Machine-learned estimates follow: all values approximate what the named method would give, and none is a calculation or measurement. Some random noise has been added.

For the Co_i defect taken up by a vacancy left by a missing N atom in Si2N2O, the binding energy (separated minus paired, all defects neutral) expected from ML-predicted HSE06 is about 5.5 eV.
Applied to an interstitial Ta atom paired with the Sr_Y substitutional defect at nearest-neighbour distance in Y2O3 (Ia-3) (remark: all defects neutral), ML-predicted HSE06 gives the defect-defect binding energy as 4.49 eV.
Result for CeO2 (Fm-3m) containing an interstitial C atom and F substituting for O as nearest neighbours (remark: all defects neutral), ML-predicted HSE06 level, defect-pair binding energy: about 2.1 eV.
When C at an interstitial site with a single H atom replacing As as its nearest neighbour in In0.5Ga0.5As, with In and Ga in alternate (001) planes (the real alloy is mostly random) (remark: all defects neutral) is treated with ML-predicted HSE06, the binding energy is about 3.5 eV.
At the ML-predicted HSE06 level, the neutral-pair binding energy for a complex of interstitial Pd and Sb occupying one Si site at nearest-neighbour separation in zircon, ZrSiO4 is 1.1 eV.
For a system consisting of the O vacancy next to Te substituting for O in GeO2 (P42/mnm), the ML-predicted HSE06 binding energy (neutral pair relative to its separate neutral parts, positive if bound) is 0.9 eV.
Modelling F substituting for O and N substituting for O side by side in quartz-type GeO2 with ML-predicted HSE06, one finds that the neutral binding energy (referenced to the two isolated neutral defects, positive if pairing is favoured) is 3.76 eV.
For reference, the ML-predicted HSE06 defect-pair binding energy (all species neutral, positive for attraction) for the product of the S_i defect falling into the Zr monovacancy in ZrO2 is 8.5 eV.
Checked the ML-predicted HSE06 pair binding energy (energy of the isolated neutral defects minus that of the neutral pair) for the H_i defect paired with substitutional C on the O site at nearest-neighbour distance in SnO2 (P42/mnm) and got 1.8 eV.
In the ML-predicted HSE06 description of an interstitial Na atom directly beside N on the S sublattice in bulk 2H-MoS2, the neutral binding energy (referenced to the two isolated neutral defects, positive if pairing is favoured) is about 2.0 eV.
The predicted pair binding strength (energy by which the neutral pair lies below its separate neutral constituents) for a defect pair in bixbyite In2O3 with the W interstitial next to interstitial Al, using ML-predicted HSE06, is -0.10 eV.
Turning to a defect pair in In2O3 (Ia-3) with interstitial F next to one Sr atom in place of a host In atom, the ML-predicted HSE06 complex binding energy (sum of the two neutral formation energies minus that of the neutral pair) amounts to 0.62 eV.
ML-predicted HSE06 | Cu2O (Pn-3m) containing As on the O sublattice and interstitial Ta as nearest neighbours (remark: all defects neutral) | binding energy | 1.0 eV
The ML-predicted HSE06 value of the pairwise binding energy for the C_Te substitutional defect paired with the H-on-Te substitution at nearest-neighbour distance in ZnTe (remark: all defects neutral) is 1.0 eV.
Next is the nearest-neighbour configuration of one B atom in an interstitial position and one H atom in an interstitial position in zinc-blende GaAs, where ML-predicted HSE06 puts the neutral-pair binding energy at 2.98 eV.
The binding energy (cost of moving the two defects far apart, all species neutral) obtained with ML-predicted HSE06 for the nearest-neighbour pair of Zn at an interstitial site and the Cd-on-Sn substitution in rutile SnO2 is about 4.03 eV.
For an extra Co atom between lattice sites with the Re_Sc substitutional defect as its nearest neighbour in Sc2O3, ML-predicted HSE06 gives the pair binding strength (energy by which the neutral pair lies below its separate neutral constituents) as 1.4 eV.
Q: What is the ML-predicted HSE06 pair stabilization energy (energy saved by combining two neutral defects into a neutral complex) for a defect pair in β-Ga2O3 with Cd occupying one Ga site next to an interstitial Cr atom? A: 4.3 eV.
